Approximate values from a learned model for known or invented materials (not calculations):

We ran ML-r²SCAN on monoclinic AgIn₄Bi(021) (space group C2/m, monoclinic) and found that its E_vac − EF is 4.0 eV.

We ran ML-PBEsol on hexagonal LaPd₂Pt₃(202̄1) (space group P6/mmm, hexagonal) and found that its E_vac − EF is 4.4 eV.